# Properties predicted by machine learning for possibly hypothetical materials

crystal	functional	density [g/cm³]
amorphous Si86Al9Cu5 oxide	an ML model of a learned potential	2.2
amorphous Ge34Si18S38Se10	an ML model of a learned potential	3.0
amorphous 60.1SiO2–29.4Ta2O5–10.5La2O3 (mol%)	an ML model of a learned potential	5.0
amorphous Mg0.5Y0.44Ti0.06O0.808N0.314	an ML model of a learned potential	4.1
amorphous Ge37Sb17As8Si38	an ML model of a learned potential	4.6
amorphous Si81Al19 oxide	an ML model of a learned potential	2.2
amorphous As35Si11Te45Se9	an ML model of a learned potential	4.8
amorphous Ge46Ga4Se50	an ML model of a learned potential	4.7